Surrogate-model predictions

At the estimated HSE level, a complex of a copper interstitial and a hydrogen interstitial in 4H-CSi shows an Eb (energy released on pairing) for Cu_i^+ + H_i^- → (Cu_i-H_i)^0 of 1.19 eV. At the ML-estimated HSE level, a complex of a copper-for-hafnium substitution and a cobalt interstitial in monoclinic HfO2 shows an Eb (energy released on pairing) for Cu_Hf^3- + Co_i^0 → (Cu_Hf-Co_i)^3- of 1.18 eV.